The following values are all machine-learning estimates of the named functional's results, rather than calculations or measurements. Some random noise has been added.

At the ML-predicted HSE06 level, the complex binding energy (neutral pair from neutral constituents, energy released on pairing) for a pair made of an antimony-for-nitrogen substitution and a lanthanum-for-aluminum substitution in wurtzite aluminum nitride is -0.5 eV.
If you need the work of separation after relaxation for Ta-terminated ε-TaN-structured TaN(0001) coated with Ni(001), with an amount of nitrogen equivalent to 0.80 ML at the boundary (remark: this method has passed no lab check, and failed one on pairs that react), ML-predicted r2SCAN+rVV10 gives 2.14 J/m2.
For reference, the ML-predicted HSE06 pairing energy for neutral defects (positive means attraction) for the N–Zn complex (N_i–Zn_i) in wurtzite aluminum nitride (P63mc) is 3.6 eV.
The entry for NbN(110) covered first with 3.1 atoms of hydrogen per square nanometre and then with Cr(110) (remark: this method has passed no lab check, and failed one on pairs that react) records the ML-predicted r2SCAN+rVV10 interfacial work of separation (both surfaces relaxed, impurity retained by the one that binds it more strongly) as 3.4 J/m2.
ML-predicted r2SCAN predicts the dopant segregation energy (positive if the dopant prefers the semiconductor interior to every interface site) for the zinc-on-Si substitution at the interface of Hf₄CuSi₄ on Si(110) (remark: an idealized interface) to be about -2.3 eV.
Estimated binding energy (positive if they attract) (between neutral defects) for the sulfur-tungsten pair (S_{i}–W_{i}) in cubic zinc selenide (ML-predicted HSE06): 2.6 eV.
